{"formula": "tetragonal AgInS2 (silver indium disulfide)", "sg": "P-4m2, #115", "case": "(1 1 2) surface plane", "xc": "ML-r²SCAN+rVV10", "E_vac − E_VBM [eV]": 5.95}